According to ML-r2SCAN with HSE06 band edges, zinc on the rubidium site in Zn2Rb14O9 [P-3] (remark: further charges may be stable) has an E(+/0) - E_VBM of 2.2 eV.

According to ML-r²SCAN, a dilute solid solution of aluminum in Ti [P63/mmc] has a solution enthalpy referenced to the pure solute element of -1.0 eV.

According to ML-r²SCAN, a CuCo3Pd6(10-1) slab [P21/m] has a hydrogen adsorption energy calculated with the r²SCAN functional of -0.5 eV.

At the ML-r²SCAN level, a-SiO2/a-HfO2 (oxide layer: 50% Al + 50% Lu, 10.9×10¹⁴ cations/cm²) (remark: a learned potential made the glass; this method failed a lab check; the HfO2 is largely crystalline) shows a ΔV_th of -0.09 V.